Machine-learning estimates, not calculations

At the estimated HSE06 level, Bi on Ge's site next to Zn on Si's site in zinc-blende SiGe (F-43m) (an ordered alloy) (remark: shallow levels aren't counted) shows a 0/-1 level, VBM-referenced of 0.08 eV. According to ML-predicted HSE06, phosphorus in place of one scandium atom beside a beryllium atom occupying a scandium site in C-type Sc2O3 (remark: shallow levels aren't counted) has a location of ε(+2/+1) above the valence band edge of 0.76 eV.